| compound | space group | case | method | energy to exchange two nearby atoms [eV] |
|---|---|---|---|---|
| pyroxene-type BiGaO3 | - | Bi_Ga + Ga_Bi antisite pair, charge: 0 | ML-r2SCAN | 1.80 |
| ZnGa6Al2 | P-6m2 | Al and Ga on each other's sites, charge: 0 | ML-r2SCAN | -0.11 |
| InAs(P2O7)2 | Pna21 | In_As + As_In antisite pair, charge: 0 | ML-r2SCAN | 1.27 |
| TaAsO4 | P21/m | As and Ta on each other's sites, charge: 0 | ML-r2SCAN+rVV10 | 2.44 |
| Mn-Al compound MnAl4 | I4/m | Mn_Al + Al_Mn antisite pair, charge: 0 | ML-r2SCAN | 0.59 |
| barium palladium hafnium selenide (BaPdHfSe3) | Cmcm | Se_Ba + Ba_Se antisite pair, charge: 0 | ML-r2SCAN+rVV10 | 4.68 |
| CsPd2Zn2 | C2/m | Zn and Pd on each other's sites, charge: 0 | ML-r2SCAN+rVV10 | 0.76 |
| Mo2Se3O | P-6m2 | O and Se on each other's sites, charge: 0 | ML-r2SCAN+rVV10 | 0.15 |
| molybdenum telluride (Mo3Te5) | P63/mmc | Te_Mo + Mo_Te antisite pair, charge: 0 | ML-r2SCAN | 5.79 |
| La-Co compound LaCo2 | Fd-3m | Co_La + La_Co antisite pair, charge: 0 | ML-r2SCAN | 2.20 |
| La-Pd-Bi compound LaPdBi | P63/mmc | La_Pd + Pd_La antisite pair, charge: 0 | ML-r2SCAN | 4.68 |
| C12H10N2O4SZn | C2/c | Zn_N + N_Zn antisite pair, charge: 0 | ML-r2SCAN | 3.20 |
| PrSbTe | P4/nmm | Sb_Te + Te_Sb antisite pair, charge: 0 | ML-r2SCAN+rVV10 | 1.45 |
| MgAl2ZnGa2Au | Pmm2 | Au_Mg + Mg_Au antisite pair, charge: 0 | ML-r2SCAN | 0.72 |
| ZnGeC | P-1 | Ge_Zn + Zn_Ge antisite pair, charge: 0 | ML-r2SCAN | 0.98 |
| spinel copper thiochromite | - | Cr_Cu + Cu_Cr antisite pair, charge: 0 | ML-r2SCAN | 1.85 |